Machine-learning estimates, not calculations

Compound & Symmetry & Case & Functional & Remark & Result \\
\hline
wurtzite AlN & P63mc & Ca_Al-La_Al pair & ML-predicted HSE06 & - & equilibrium binding energy at the valence band's top -0.05 eV \\
monoclinic HfO2 & P21/c & nearest-neighbor pair of a missing hafnium atom and substitutional barium on the hafnium sublattice & ML-HSE06 & shallow levels aren't counted & energy of the -4/-6 transition above the valence band top 3.08 eV \\
2H-WSe2 & - & Mo-on-W substitution next to Fe substituting for W & estimated HSE06 & - & binding energy for all-neutral constituents -0.1 eV \\
4H-SiC & - & Sb on Si's site next to Si on C's site & surrogate HSE06 & - & binding energy (positive if they attract) (Sb_Si(+1) + Si_C(0) → Sb_Si–Si_C(+1)) 0.16 eV \\
ZrO2 & P21/c & Mn on the Zr site paired with a Zr vacancy in charge state -1, monoclinic & ML-predicted r2SCAN & - & migration barrier 2.81 eV \\
zinc-blende GaAs & - & Te at an As site paired with an extra, interstitial Fe atom & ML-predicted HSE06 & - & energy released by the reaction Te_As(+1) + Fe_i(0) → Te_As–Fe_i(+1) 0.05 eV \\
Al2O3 & - & interstitial Se atom with charge +2, corundum & estimated r2SCAN & - & migration barrier 2.5 eV \\
h-BN & P63/mmc & Zr on the B sublattice with the Mg_B substitutional defect as its nearest neighbour & ML-estimated HSE06 & - & binding energy for E_F pinned at the valence band's top 0.6 eV \\
germanium & - & defect pair of a substitutional C dopant and a substitutional vanadium dopant & estimated DFT-HSE06 & - & binding energy E_b (positive = bound) for C_Ge^0 + vanadium_Ge^-1 → (C_Ge-vanadium_Ge)^-1 0.47 eV \\
wurtzite GaN & - & K_Ga-Sn_Ga complex & ML-estimated HSE06 & - & binding energy (positive if they attract) (between neutral defects) 2.67 eV \\
silicon & - & 1NN complex of an extra Cr atom between lattice sites with the Pd-on-Si substitution & ML-estimated HSE06 & - & binding energy (attraction positive) for Pd_Si(-1) + Cr_i(+1) → Pd_Si–Cr_i(0) 1.36 eV \\
ZrN & - & Sc_Zr bound to a nearest-neighbour Zr vacancy, rock-salt & ML-predicted r2SCAN & - & kinetic barrier to long-range diffusion 3.67 eV \\